Compound  Symmetry  Functional  Modulus of elasticity in shear [GPa]
TaNiAl  Imma  ML-r2SCAN  129
TlGaAl₂As₄  #147  ML-r²SCAN+rVV10  35.5
LiCaNdF₆  #143  ML-r2SCAN  45.2
Rb₂Yb₂SbP  #99  ML-r²SCAN+rVV10  14.0